Surrogate-model predictions

cubic TmTl(111)/tetragonal Ir3Si(101); ML-estimated r2SCAN+rVV10; work of separation W_sep: 3.75 J/m²
cubic K2O(110)/monoclinic ZrS3(001); ML-estimated r2SCAN+rVV10; work of separation W_sep: 0.48 J/m²